Wherever a method is named below, the value is a machine-learned estimate of what it would give, not a calculation or measurement. Some random noise has been added.

The value we adopt for the ML-r2SCAN relaxed work of adhesion of the interface between Ru(0001) and SrO(001) containing 7.6 hydrogen atoms per square nanometre (remark: not checked against measurements) is 0.45 J/m².
Our ML-r2SCAN estimate of the segregation energy for the NbPtSi/Si(100) heterointerface hosting one oxygen atom in an interstitial position (remark: an idealized interface) is about -0.5 eV.
For the binding energy for neutral pair from neutral constituents (> 0 is attractive) for N on Ge's site next to Sc on Si's site in zinc-blende SiGe (F-43m, an ordered alloy), the ML-HSE06 value is 2.9 eV.
Note on a single zirconium interstitial where YNi (relaxed from COD 2106095) meets Ge(110) (remark: an idealized interface): best-site segregation energy (interface minus semiconductor interior) with ML-r2SCAN is -2.26 eV.
[ML-HSE06] The complex binding energy for neutral pair from neutral constituents (energy released on pairing) for a nearest-neighbor Re_Zn–H_O pair in zinc monoxide (ZnO) is 0.8 eV.
We report the ML-r2SCAN dopant segregation energy for the PdAs2/Si(100) interface with a substitutional indium atom (remark: an idealized interface) as about -1.3 eV.
Using ML-r2SCAN+rVV10, we find that the relaxed work of adhesion for a film of Pd(111) on baddeleyite-structured ZrO2(-111) with a sheet density of 2.3e14 sulfur atoms per cm² at the interface (remark: this method failed a lab check: a work of adhesion's change between two substrates) is 1.10 J/m².
In this work, the work of separation for the Nb(110)/HfSi(210) boundary decorated with an amount of carbon equivalent to 1/4 ML (remark: not checked against measurements) at the ML-r2SCAN level is 3.6 J/m².
